Estimates for ideal, clean interfaces

surrogate r2SCAN+rVV10 predicts that tetragonal MnPd(101)/rhombohedral AgScO2(0001) (remark: this method failed a lab check: work of separation) has a work of separation of 2.04 J/m².
surrogate r2SCAN+rVV10 gives tetragonal BaMoO4(101)/orthorhombic GeS(001) a work of separation of 0.33 J/m².
surrogate r2SCAN+rVV10 predicts that face-centered cubic Pb(110)/orthorhombic Ag2GeS3(100) (remark: this method failed a lab check: work of separation) has a work of separation of 0.51 J/m².
surrogate r2SCAN+rVV10 gives hexagonal Re(10-10)/cubic TiRu(110) a work of separation of 4.97 J/m².
surrogate r2SCAN+rVV10 gives chalcopyrite CuInTe2(110)/tetragonal PbF4(001) a work of separation of 1.14 J/m².
surrogate r2SCAN+rVV10 gives hexagonal Ta4AlC3(0001)/hexagonal MnAs(10-11) a work of separation of 3.46 J/m².
surrogate r2SCAN+rVV10 predicts that I4/mcm Co2B(110) on R-3m RbErS2(10-14) (remark: this method failed a lab check: work of separation) has a work of separation of 1.48 J/m².
surrogate r2SCAN+rVV10 gives hexagonal LaGa2(10-12)/tetragonal NbP(001) a work of separation of 2.78 J/m².
surrogate r2SCAN+rVV10 gives orthorhombic MoP2(010)/cubic SrSe(100) (remark: this method failed a lab check: work of separation) a work of separation of 0.51 J/m².
surrogate r2SCAN+rVV10 predicts that P4/mmm TiAl(110) on P-3m1 SrZn2P2(10-11) (remark: this method failed a lab check: work of separation) has a work of separation of 1.39 J/m².
surrogate r2SCAN+rVV10 predicts that Pm-3m ZrIr3(111) on P-3m1 MgCl2(0001) (remark: this method failed a lab check: work of separation) has a work of separation of 0.39 J/m².
surrogate r2SCAN+rVV10 gives zinc-blende BN(110)/cubic SrS(100) a work of separation of 0.51 J/m².